Surrogate-model predictions for possibly hypothetical materials (not first-principles results):

ML-HSE06 + spin-orbit coupling predicts that the AlGaN (Al content 31.25%)–InAlN (In content 18.75%) heterointerface grown on In0.375Ga0.625N(0001) (remark: this method failed a lab check) has a barrier height for electrons going from the first layer to the second layer of 0.13 eV.
ML-RPBE predicts that the SrCaMg2In2 (0001) surface (P-3m1, no. 164) has a DFT (RPBE) adsorption energy for H* of -0.24 eV.
ML-HSE predicts that a Te-for-Bi substitution (TeBi) in BaBi2B4O10 (P21/c, no. 14) (remark: further charges may be stable) has a (+1/0) donor level above the valence band of 3.11 eV.
ML-r²SCAN predicts that YMnSn2 (C2/m) has a K0 of 62 GPa.
ML-r²SCAN predicts that PrIrGe (Pnma, no. 62) has an unscreened plasma frequency of 2.81 eV.
ML-r²SCAN+rVV10 predicts that the ScAlN2(010) [wurtzite (10-10)]/MgB9N(10-11) interface (remark: this method failed a lab check) has a W_sep of 2.78 J/m^2.
ML-r²SCAN+D4 gives the AsO2 (10-1) surface (P21/c, no. 14) an IP of 7.24 eV.
ML-r²SCAN gives CsCuTe (P21, no. 4) a r2SCAN electronic dielectric constant of 5.46.
ML-r²SCAN+rVV10 gives the Al4GeSb2Te (101) surface (I-42m, no. 121) a surface energy per unit area of 0.87 J/m^2.
ML-r²SCAN gives Ti4AlSiN2 (P-6m2, no. 187) a modulus of elasticity in shear of 126 GPa.
an ML model of the study of adsorption in HSE06 (starting from r²SCAN's structures) predicts that the (110) surface of Fe7Ti (Im-3m) has a CO adsorption energy (HSE06) of -2.14 eV.
ML-r²SCAN+U gives the Sr7CaNi4Pd4O20 (100) surface (Cmc21, no. 36) (from the bulk band edges) an IP of 4.48 eV.